ML-r2SCAN gives Ru3Al4Pt2 (C2) a longitudinal sound speed of 5.82 km/s.

ML-r2SCAN predicts that RuAgMo (P-3m1) has a longitudinal sound speed of 5.00 km/s.

ML-r2SCAN gives Sr2Au4AgAs3 (P-4m2) a longitudinal sound speed of 3.19 km/s.

ML-r2SCAN+rVV10 gives SrAgNbS4 (P21/m) a longitudinal sound speed of 3.47 km/s.

ML-r2SCAN predicts that LaV2B2 (I4/mmm) has a longitudinal sound speed of 6.05 km/s.

ML-r2SCAN gives Zn2OTe (I-42d) a longitudinal sound speed of 4.46 km/s.

ML-r2SCAN predicts that Ag3BrF3 (C2/m) has a longitudinal sound speed of 3.00 km/s.

ML-r2SCAN gives Pd2Pt4S (P3m1) a longitudinal sound speed of 4.11 km/s.

ML-r2SCAN gives Hf5In3 (Immm) a longitudinal sound speed of 3.85 km/s.

ML-r2SCAN gives YHfN2 (R-3m) a longitudinal sound speed of 6.80 km/s.

ML-r2SCAN predicts that Sc2In2SiPd (Pm-3m) has a longitudinal sound speed of 4.95 km/s.

ML-r2SCAN+rVV10 gives LiHgGaGeP4 (I-4) a longitudinal sound speed of 4.85 km/s.